Estimated by a model fitted to DFT

* Fd-3m Pd13Te3(111) on F-43m InSb(111)A: ML-estimated r2SCAN+rVV10 (remark: this method failed a lab check: work of separation) work of separation 2.6 J/m²
* cubic ScPd3 (100) covered by perovskite Ti3AlC (100): ML-estimated r2SCAN+rVV10 work of separation 4.7 J/m²
* Al (111) on top of PtSi (111): ML-estimated r2SCAN+rVV10 (remark: this method has passed no lab check, and failed one on pairs that react) work of separation 2.5 J/m²
* hexagonal ScB2 (0001) covered by hexagonal Ru (10-10): ML-estimated r2SCAN+rVV10 work of separation 5.8 J/m²
* Fm-3m Ag(100) on R-3m RbTmS2(0001): ML-estimated r2SCAN+rVV10 (remark: this method failed a lab check: work of separation) work of separation 0.3 J/m²
* CuAu(101) on HfC(001) (rock salt structure): ML-estimated r2SCAN+rVV10 (remark: this method has passed no lab check, and failed one on pairs that react) work of separation 2.1 J/m²
* Al(111) on TiSi2(001) (C54 structure): ML-estimated r2SCAN+rVV10 (remark: this method has passed no lab check, and failed one on pairs that react) work of separation 2.4 J/m²
* InSe (0001) [P-6m2] covered by cubic DyH2 (111): ML-estimated r2SCAN+rVV10 (remark: this method failed a lab check: work of separation) work of separation 0.7 J/m²
* Pb (111) on top of B-ended MoB2 (0001): ML-estimated r2SCAN+rVV10 (remark: this method has passed no lab check, and failed one on pairs that react) work of separation 1.5 J/m²
* rock-salt NaH (100) covered by rhombohedral BaSnF6 (10-10): ML-estimated r2SCAN+rVV10 work of separation 0.4 J/m²
* tetragonal Ba2SnO4 (001) covered by tetragonal SnO2 (100): ML-estimated r2SCAN+rVV10 work of separation 0.6 J/m²
* 4H SiC (0001)A covered by 1T-PdTe2 (0001): ML-estimated r2SCAN+rVV10 (remark: this method failed a lab check: work of separation) work of separation 1.4 J/m²